These calculated values have been blurred a little, so none is exact.

The approximate HSE data give the E_b for Fermi level at the host's own trapped hole's level (energy released on pairing) for Zr replacing Hf neighboring Ca replacing Hf in m-hafnium oxide (remark: the host may rearrange around Ca_Hf–Zr_Hf(0); the host may rearrange around Ca_Hf(0)) as 0.19 eV.
In approximate HSE, the E_b for (C_O-Si_Al)^{•••••••} from C_O^{••••••} + Si_Al^{•} (energy released on pairing) associated with Si replacing Al neighboring C replacing O in α-alumina (remark: the host may rearrange around C_O–Si_Al(+7); C_O–Si_Al(+7) may not be converged; C_O(+6) may not be converged) is -2.1 eV.
For reference, the approximate r²SCAN E_b for (V_B-H_i)′′ from V_B′′′ + H_i^{•} (energy released on pairing) for H in an interstitial position neighboring a B vacancy in boron nitride (BN) (F-43m) (remark: v_B(-3) may not be converged) is about 7.0 eV.
Modelling vanadium (V, which isn't a vacancy) on Si's site next to a vacancy of C in 4H-SiC (P63mc) with approximate HSE, one finds that the E_b for Fermi energy at the conduction band edge (energy released on pairing) is about 2.4 eV.
With the approximate HSE functional, the E_b for Fermi energy at mid-gap (energy released on pairing) for Nb on Mo's site next to interstitial H in 2H-MoS2 (P63/mmc) works out to about 0.7 eV.
